Please note that all values here are machine-learned estimates of the indicated method's results, not actual calculations or measurements. Some random noise has been added.

System: an empty Ti lattice site immediately neighbouring Cu at a site normally held by Sr in SrTiO3 (I4/mcm); functional: surrogate HSE06; defect binding energy (pair and separate parts all uncharged, positive means bound): 1.9 eV.
Checked the surrogate HSE06 binding energy for the B_i defect and an interstitial H atom side by side in tetragonal SrTiO3 (remark: all defects neutral) and got 0.8 eV.
The value we adopt for the surrogate HSE06 binding energy (drop in energy from two distant neutral defects to one neutral pair) of a pair of adjacent defects in InP comprising Re on the In sublattice and the Si-on-P substitution is 0.8 eV.
The pair binding energy (energy of the isolated neutral defects minus that of the neutral pair) that surrogate HSE06 assigns to the Zr interstitial in the first coordination shell of one Ta atom in place of a host Hf atom in polar orthorhombic HfO2 is 0.5 eV.
Within surrogate HSE06, the defect-defect binding energy for the nearest-neighbour configuration of Mo substituting for Cd and an interstitial Nb atom in zinc-blende CdTe (remark: all defects neutral) comes to 2.45 eV.
Note on interstitial Cu and Mo at a site normally held by Cd on neighbouring sites in CdTe (F-43m) (remark: all defects neutral): defect-defect binding energy with surrogate HSE06 is about 0.35 eV.
Question: For a single Cu atom replacing Be with F at a site normally held by O as its nearest neighbour in wurtzite BeO, what is the association energy (energy released on pairing, with all species neutral) in surrogate HSE06? Answer: 6.4 eV.
The defect-pair binding energy obtained with surrogate HSE06 for the C_O substitutional defect and an extra Ta atom between lattice sites in adjacent positions in the rutile SnO2 lattice (remark: all defects neutral) is about 4.2 eV.
If you need the binding energy (neutral pair relative to its separate neutral parts, positive if bound) for the nearest-neighbour pair of the Hf interstitial and vanadium on the Zn sublattice in crystalline InGaZnO4, with Ga and Zn ordered in rows, surrogate HSE06 gives -1.0 eV.
The surrogate HSE06 result for the neutral-pair binding energy of substitutional Co on the Cd site next to the Ni_Cd substitutional defect in zinc-blende CdTe is 0.1 eV.
